Surrogate-model predictions

ML-predicted HSE06 predicts that Ni substituting for Ga with a single Nb atom replacing Ga as its nearest neighbour in β-Ga2O3 (remark: shallow levels aren't counted) has a transition level above valence band (+1/0) of 3.19 eV.
ML-HSE06 predicts that Te on O's site next to Ti on Hf's site in monoclinic HfO2 (remark: shallow levels aren't counted) has a location of ε(0/-1) above the valence band edge of 3.89 eV.
ML-predicted HSE06 predicts that Ga replacing an Al atom next to a N_i interstitial in α-Al2O3 (remark: shallow levels aren't counted) has a position of the -1/-3 level above the VBM of 7.72 eV.
ML-predicted HSE06 predicts that a nearest-neighbor pair of zinc replacing a carbon atom and nitrogen on the silicon site in 4H-SiC (remark: shallow levels aren't counted) has an energy of the +1/0 transition above the valence band top of 0.74 eV.
surrogate HSE06 predicts that I on O's site next to a vacancy of O in c-In2O3 (remark: shallow levels aren't counted) has a ε(+2/+1) referenced to the valence band edge of 2.41 eV.
ML-estimated HSE06 gives a Be_i interstitial beside a W atom occupying a Hf site in Hf0.5Zr0.5O2 in hafnia's polar orthorhombic form, with Hf and Zr in alternate (001) planes (remark: shallow levels aren't counted) a +2/+1 thermodynamic level (from VBM) of 4.23 eV.
ML-predicted HSE06 predicts that the nearest-neighbour configuration of an extra H atom between lattice sites and a single Ni interstitial in wurtzite GaN (P63mc) (remark: shallow levels aren't counted) has a ε(+3/+2) referenced to the valence band edge of 0.28 eV.
surrogate HSE06 gives a Li_i interstitial beside a P_O substitution in α-quartz GeO2 (remark: shallow levels aren't counted) a thermodynamic +1/0 level above the valence band of 2.54 eV.